Surrogate-model predictions for real and hypothetical materials (not simulated directly)

SrAu2GeSe4(001) slab in No. 23, from the bulk band edges / ML-r²SCAN+rVV10 / ionisation energy: 5.18 eV
Pt2AgZn(01-117) slab in No. 166 / ML-r²SCAN / electron work function: 4.82 eV
CsBeVS3(11-20) slab in No. 194 / ML-r²SCAN / ionisation energy: 3.81 eV
LaPuO2Br2(100) slab in No. 99, from the bulk band edges / ML-HSE / ionisation energy: 4.95 eV
amorphous Hf47Ta38Nb15 oxide / ML-r²SCAN with HSE06's shift (remark: a learned potential made the glass; this method failed a lab check) / predicted Tauc optical gap: 4.51 eV
C10H22Cl2Ti4O2 in No. 2 / ML-r²SCAN+rVV10 / mh*: 15.7 mₑ
CaZrxHf1−xO3 (x = 0.5)/La0.5Y0.5Sc0.75In0.25O3 interface, (001) orientation, at the in-plane lattice constant of GdScO3 / an ML model of a dielectric-dependent hybrid+SOC (remark: this method failed a lab check) / valence band offset (CaZr0.5Hf0.5O3 relative to La0.5Y0.5Sc0.75In0.25O3): -0.50 eV
zinc selenogallate (ZnGa2Se4) in No. 82, Al_Zn, at the chemical potential limit most favorable to the defect / ML-r²SCAN with HSE06 band edges (remark: further charges may be stable) / midgap formation energy: -0.11 eV